Calculated results with some random noise added

## bulk 2H-MoS2, first-neighbour pair formed by substitutional Cl on the S site and the Ta-on-Mo substitution
approximate HSE06 results
Fermi-level-dependent binding energy at the conduction band's bottom: 0.52 eV

## β-Ga2O3 in C2/m, nearest-neighbor pair of substitutional beryllium on the gallium sublattice and substitutional beryllium on the gallium sublattice
approximate HSE06 results
energy released by the reaction Be_Ga(-1) + Be_Ga(-1) → Be_Ga–Be_Ga(-2): -0.38 eV

## HfSiO4 in I41/amd, interstitial H next to B substituting for Si
approximate HSE06 results
binding energy (positive if they attract) (between neutral defects): 6.42 eV

## HfZrO4 in Pc, complex of F occupying one O site and substitutional Ti on the Hf site at nearest-neighbour separation, an ordered alloy
approximate HSE06 results
neutral complex dissociation energy: 2.53 eV

## ZrSiO4 in I41/amd, single N atom replacing O adjacent to N at a site normally held by O
approximate HSE06 results
binding energy (positive if they attract) (N_O(0) + N_O(0) → N_O–N_O(0)): 1.21 eV

## silicon, nearest-neighbour configuration of one Ni atom in an interstitial position and the N-on-Si substitution
approximate HSE06 results
remark: the host may rearrange around N_Si–Ni_i(0)
neutral complex dissociation energy: 0.83 eV

## β-Si3N4 in P63/m, 1NN complex of one B atom in place of a host Si atom with the C_N substitutional defect
approximate HSE06 results
pair binding energy at total charge +1: 1.06 eV

## MgO in Fm-3m, N_O substitutional defect as a nearest neighbour of the H interstitial
approximate HSE06 results
remark: N_O–H_i(+4) may not be converged; N_O(+4) may not be converged
binding energy at E_F = the valence band's top: -0.64 eV

## baddeleyite (ZrO2), Ca occupying one Zr site as a nearest neighbour of substitutional Mg on the Zr site
approximate HSE06 results
remark: the host may rearrange around Ca_Zr–Mg_Zr(-2)
binding energy (positive if they attract) (Ca_Zr(-2) + Mg_Zr(0) → Ca_Zr–Mg_Zr(-2)): 0.79 eV

## alpha-Al2O3, C substituting for O next to the C_O substitutional defect
approximate HSE06 results
remark: a level of C_O–C_O may be missing
complex binding energy for total charge -2: 1.1 eV

## rutile GeO2 in P42/mnm, vacancy of O next to a vacancy of O
approximate HSE06 results
binding energy (positive if they attract) (Fermi level at the conduction band's bottom): 1.19 eV

## low quartz (SiO2), Mg in place of one Si atom beside substitutional C on the O sublattice
approximate HSE06 results
remark: C_O–Mg_Si(+2) has rearranged away from the named sites; C_O–Mg_Si(+2) may not be converged; the host may rearrange around Mg_Si(0)
defect-pair binding energy for C_O(+2) + Mg_Si(0) → C_O–Mg_Si(+2): 8.28 eV

## zinc-blende CdTe, nearest-neighbour configuration of the Cd monovacancy and the I_Te substitutional defect
approximate HSE06 results
energy gain upon I_Te(+1) + v_Cd(-2) → I_Te–v_Cd(-1): 0.89 eV

## zinc-blende ZnSe in F-43m, one In atom in place of a host Zn atom next to the V_Zn defect
approximate HSE06 results
remark: the host may rearrange around In_Zn–v_Zn(+1)
energy gain upon In_Zn(+1) + v_Zn(0) → In_Zn–v_Zn(+1): 0.14 eV

## InGaZnO4 in P2/m, N on O's site next to Zn on Ga's site, an ordered alloy
approximate HSE06 results
complex binding energy for total charge -1: -0.22 eV

## monoclinic HfO2, In on Hf's site next to La on Hf's site
approximate HSE06 results
remark: the host may rearrange around In_Hf–La_Hf(+2); the host may rearrange around In_Hf(+1); the host may rearrange around La_Hf(+1)
charge-conserving binding energy for In_Hf(+1) + La_Hf(+1) → In_Hf–La_Hf(+2): 1.12 eV

## bulk hexagonal BN, nearest-neighbor pair of a vacant B site and substitutional Si on the B sublattice
approximate HSE06 results
remark: Si_B–v_B(+1) has rearranged away from the named sites; v_B can rearrange into a lower defect
defect-pair binding energy for Si_B(+1) + v_B(0) → Si_B–v_B(+1): 2.2 eV

## B4 ZnO, In_Zn-Li_Zn pair
approximate HSE06 results
remark: a level of Li_Zn(0) may be missing; Li_Zn probably holds its hole too weakly here
binding energy of the neutral pair: 3.21 eV

## hexagonal La2O3 in P-3m1, Y on La's site next to a vacancy of O
approximate HSE06 results
charge-neutral pair binding energy: -0.09 eV

## 3C-SiC, one P atom in place of a host Si atom as a nearest neighbour of the C vacancy
approximate HSE06 results
energy released by the reaction P_Si(+1) + v_C(+1) → P_Si–v_C(+2): 0.34 eV

## wurtzite BeO, F on O's site next to Li on Be's site
approximate HSE06 results
defect-pair binding energy for F_O(+1) + Li_Be(-1) → F_O–Li_Be(0): 1.56 eV

## C in Fd-3m, nearest-neighbor pair of substitutional S on the C sublattice and S substituting for C
approximate HSE06 results
equilibrium binding energy at the conduction band's bottom: 3.07 eV

## wurtzite GaN in P63mc, nearest-neighbor pair of a Ga atom at an interstitial site and Zn on the Ga site
approximate HSE06 results
remark: Zn_Ga–Ga_i(+2) has rearranged away from the named sites
complex binding energy with E_F at mid-gap: 3.29 eV

## zinc-blende InP, complex of nitrogen on the phosphorus site and tin substituting for indium
approximate HSE06 results
binding energy (positive if they attract) (Fermi level at the valence band's top): -0.13 eV

## SiGe, ordered as zinc blende (the real alloy is random), 1NN complex of one B atom in place of a host Si atom with C occupying one Si site
approximate HSE06 results
remark: B_Si–C_Si(-1) can rearrange into a lower defect; B_Si(-1) can rearrange into a lower defect; C_Si(0) can rearrange into a lower defect
pair binding energy at total charge -1: -0.16 eV

## wurtzite AlN in P63mc, Ca on Al's site next to Si on Al's site
approximate HSE06 results
binding energy for Ca_Al(+1) + Si_Al(+1) → Ca_Al–Si_Al(+2): 0.04 eV

## bixbyite Y2O3, O_i defect paired with an interstitial O atom at nearest-neighbour distance
approximate HSE06 results
binding energy (positive if they attract) (between neutral defects): -0.2 eV

## zinc-blende GaAs, nearest-neighbour pair of Si at a site normally held by Ga and the H interstitial
approximate HSE06 results
binding energy with pair and constituents neutral: 1.5 eV

## bixbyite In2O3, first-neighbour pair formed by the In vacancy and substitutional F on the O site
approximate HSE06 results
binding energy for all-neutral constituents: 1.53 eV

## cubic Sc2O3 in Ia-3, N on O's site next to N on O's site
approximate HSE06 results
energy gain upon N_O(0) + N_O(+1) → N_O–N_O(+1): 2.93 eV

## rhombohedral LaAlO3, Hf on the Al sublattice with a single O vacancy as its nearest neighbour
approximate HSE06 results
binding energy evaluated at the valence band's top: -0.92 eV

## α-CaF2, nearest-neighbour configuration of the Na_Ca substitutional defect and La at a site normally held by Ca
approximate HSE06 results
neutral-state association energy: 7.81 eV